Learned estimates of DFT results for materials that may not exist (not simulated directly).

ML-r2SCAN+rVV10 run on PtO2 (110) covered by Co2B (101) (remark: this method failed a lab check) finished: work of separation = 3.31 J/m²